Estimated by a model fitted to DFT

Calculations on the W–C complex (W$_\text{Ga}$–C$_\text{As}$) in cubic gallium monoarsenide with surrogate HSE06 yield an E$_{bind}$ (Fermi energy at the conduction band edge, positive if bound) of 0.07 eV. With ML-estimated r²SCAN, we obtain for vanadium interstitial migration in cuprite dicopper oxide (Pn$\bar{3}$m, no. 224) (q=+3) a migration barrier of 0.8 eV. Calculations on P on C's site next to Zn on C's site in C (Fd-3m) with ML-HSE06 (remark: shallow levels aren't counted) yield a (+1/0) thermodynamic transition level above the valence band edge of 1.57 eV. Calculations on the F–Ga complex (F$_\text{i}$–Ga$_\text{Hf}$) in ordered Hf$_{0.5}$Zr$_{0.5}$O$_2$ (Pc, no. 7) (an ordered alloy) with surrogate HSE06 (remark: shallow levels aren't counted) yield a (0/-2) thermodynamic transition level above the valence band edge of 1.58 eV.